Estimates for ideal, clean interfaces

ScNi$_{2}$ (100) grown on ScPt (110)
functional: estimated r2SCAN+rVV10
work of separation: 3.1 J/m2

Hf$_{5}$Al$_{3}$N (10-10) grown on Ru (10-10)
functional: estimated r2SCAN+rVV10
work of separation: 5.1 J/m2

Ag$_{2}$O (110) grown on HfSe$_{3}$ (001)
functional: estimated r2SCAN+rVV10
work of separation: 0.8 J/m2

cubic C (100) grown on GeS (100)
functional: estimated r2SCAN+rVV10
work of separation: 2.7 J/m2

Im-3m Na(100) on P4/nmm BiOI(001)
functional: estimated r2SCAN+rVV10
remark: this method failed a lab check: work of separation
work of separation: 0.6 J/m2

Cmcm VB(010) on Fd-3m LuRh2(100)
functional: estimated r2SCAN+rVV10
work of separation: 4.8 J/m2

CaAg (001) grown on SrGa$_{4}$ (112)
functional: estimated r2SCAN+rVV10
work of separation: 1.5 J/m2

VTc (100) grown on Dy$_{2}$O$_{3}$ (110)
functional: estimated r2SCAN+rVV10
remark: this method failed a lab check: work of separation
work of separation: 2.4 J/m2